Estimates, from a fitted model

For each compound: ML-estimated band gap [eV]; ML-estimated thermal conductivity [W/(cm K)]; ML-estimated atomic volume Ω [Å³]; ML-estimated enthalpy of formation [eV/atom]
BaSiAg2S4: 2.40 0.0054 22.8 -1.06
Mg0.3VZn1.7N3: 2.15 0.061 11.70 -0.63
K2Rb4CdSb4F24: 4.69 0.009 17.17 -2.68
Na2Sb0.8Sn0.2Au: 0.78 0.008 25.5 -0.42
HoMnAsO (#129): 0.97 0.041 17.20 -2.08
Rb6Mg3Sn9Rh2S27: 1.94 0.0078 26.3 -0.89
Tb2O2TiN2: 1.80 0.034 13.00 -2.73
Bi0.03Cl5Sb0.97: 2.76 0.010 31.5 -0.77